Estimated by a model fitted to DFT

TiGe2(010)/Si(111) junction
functional: surrogate r2SCAN+rVV10
remark: this method failed a lab check: work of separation
work per unit area to separate the interface into two free surfaces: 2.07 J m-2

ThGe(100)/PbClF(001) junction
functional: surrogate r2SCAN+rVV10
remark: this method failed a lab check: work of separation
work per unit area to separate the interface into two free surfaces: 0.91 J m-2

Ta2Se(001)/Ta2Te3(20-1) junction
functional: surrogate r2SCAN+rVV10
work per unit area to separate the interface into two free surfaces: 0.35 J m-2

PaAs(100)/Si3Ge(210) [diamond structure (310)] junction
functional: surrogate r2SCAN+rVV10
remark: this method failed a lab check: work of separation
work per unit area to separate the interface into two free surfaces: 1.63 J m-2

As(0001)/Au(111) junction
functional: surrogate r2SCAN+rVV10
work per unit area to separate the interface into two free surfaces: 1.1 J m-2

Ba2CaWO6(110)/Ba2SnO4(001) junction
functional: surrogate r2SCAN+rVV10
work per unit area to separate the interface into two free surfaces: 2.12 J m-2

Al(001) on top of LaOCl(001)
functional: surrogate r2SCAN+rVV10
remark: this method failed a lab check: a work of adhesion's change between two substrates
reversible work per unit area to separate the interface into two free surfaces: 0.29 J m-2

P63/mmc PtSb(10-11) on Cmce Ga(100)
functional: surrogate r2SCAN+rVV10
work per unit area to separate the interface into two free surfaces: 2.04 J m-2

ThIr5(0001)/PdTe2(0001) junction
functional: surrogate r2SCAN+rVV10
work per unit area to separate the interface into two free surfaces: 2.77 J m-2